ML estimates for known or invented materials.

formula; symmetry; case; functional; result
Sc4TaN5; C2/m; (31-2) surface; an ML model of the study of adsorption in HSE06+D4 (starting from r²SCAN's structures); E_ads(O) from HSE06+D4 -0.93 eV
Tl₂CaF₈; C2/m, No. 12; -; ML-HSE06; estimated bandgap 4.48 eV
Ca5MgAg4; P4/mmm; -; ML-r2SCAN; intraband plasma frequency 5.64 eV
La2CoNi; Amm2; Ni and Co on each other's sites, charge: 0; ML-r2SCAN; antisite pair formation energy (nearby sites) -0.02 eV